Learned estimates of DFT results for possibly hypothetical materials (not calculations):

[ML-r²SCAN+rVV10] glassy Ge0.46Na0.39Si0.15Ox (remark: a learned potential made the glass): formation energy per atom = -2.10 eV per atom
[ML-DFT (r2SCAN)] Rh5Y6(112) surface (Pnnm): vacuum work function = 3.16 eV
[ML-r²SCAN+rVV10] Th5Se4 (P-31m): estimated energy gap = 0.00 eV
[ML-hybrid DFT (HSE06)] ordered Cd0.25Zn0.75Se (P-43m), cadmium vacancy defect (remark: further charges may be stable): charge-state transition level (0/-) referenced to the VBM = 0.66 eV
[ML-r²SCAN+rVV10] Ca2B2As(0001) surface (R-3m): vacuum work function = 3.66 eV
[ML-hybrid DFT (HSE06)] VBa5N5(201) surface (C2/m), from the bulk band edges: valence band maximum below the vacuum level = 2.13 eV
[ML-DFT (r2SCAN)] PbHgS2 (C2/m): shear modulus of elasticity = 13.5 GPa
[ML-r²SCAN+U] W2O8P (P212121): formation enthalpy = -2.26 eV per atom